Crystal; Symmetry; Method; Intraband plasma frequency [eV]
monoclinic intermetallic YMg3Ga; P21/m, monoclinic; ML-r²SCAN; 3.48